Surrogate-model predictions

A vanadium interstitial neighboring Sb replacing Al in theta-Al2O3 was studied in ML-predicted HSE06, where its binding energy (positive if they attract) (Sb_Al(+1) + vanadium_i(+1) → Sb_Al–vanadium_i(+2)) equals 0.18 eV.
Within estimated r2SCAN, the Bi_Si-V_Si pair, q = +3 in SiC (space group F-43m) (3C) is found to have a long-range migration barrier of 6.76 eV.